Machine-learning estimates, not calculations

{"formula": "Ga1 In1 O4 Zn1", "sg": "P2/m, No. 10", "case": "N–Ge complex (N_O–Ge_In), ordered mixed crystal", "xc": "estimated HSE06 hybrid DFT", "remark": "shallow levels aren't counted", "(1+/0) thermodynamic transition level above the valence band edge [eV]": 1.52}
{"formula": "baddeleyite-type HfO2", "case": "Cu–Cu complex (Cu_i–Cu_i)", "xc": "ML-estimated HSE06 hybrid DFT", "remark": "shallow levels aren't counted", "(4+/3+) thermodynamic transition level above the valence band edge [eV]": 1.85}